Surrogate-model predictions

ferroelectric orthorhombic HfO2, Zr at the Hf position neighboring Be at the Hf position by estimated HSE06 (remark: shallow levels aren't counted) → charge-state transition level (0/-) referenced to the VBM 1.37 eV
hafnon (HfSiO4), N at the O position neighboring La at the Si position by ML-HSE06 (remark: shallow levels aren't counted) → charge-state transition level (+/0) referenced to the VBM 1.94 eV